Surrogate-model predictions

- IrO2 (110) deposited on HfRu (100): surrogate r²SCAN+rVV10 work per unit area to separate the interface into two free surfaces 6.31 J m-2
- NdGa2 (10-12) deposited on TbHg (100): surrogate r²SCAN+rVV10 work per unit area to separate the interface into two free surfaces 2.76 J m-2
- Pd2Si (10-10) deposited on CuAl (11-2): surrogate r²SCAN+rVV10 work per unit area to separate the interface into two free surfaces 3.15 J m-2
- SrMoO4 (001) deposited on AlGa3N4 (010) [wurtzite (11-20)]: surrogate r²SCAN+rVV10 work per unit area to separate the interface into two free surfaces 1.66 J m-2
- ZrO2-terminated cubic perovskite-structured BaZrO3 (001) with a Ni (001) overlayer: surrogate r²SCAN+rVV10 (remark: this method failed a lab check: a work of adhesion's change between two substrates) reversible work per unit area to separate the interface into two free surfaces 1.65 J m-2
- R32 Ni3Se2(01-12) on Pnma NiSi(111): surrogate r²SCAN+rVV10 work per unit area to separate the interface into two free surfaces 1.38 J m-2
- Pd3S (001) deposited on Pd4S (110): surrogate r²SCAN+rVV10 work per unit area to separate the interface into two free surfaces 2.99 J m-2
- Os (0001) deposited on cubic GeTe (111): surrogate r²SCAN+rVV10 (remark: this method failed a lab check: work of separation) work per unit area to separate the interface into two free surfaces 1.92 J m-2